Surrogate-model predictions

ML-estimated r2SCAN+rVV10 run on Pm-3m CoGa(110) on Pnma SrSnO3(001) (remark: this method failed a lab check: work of separation) finished: interface separation energy = 1.55 J/m2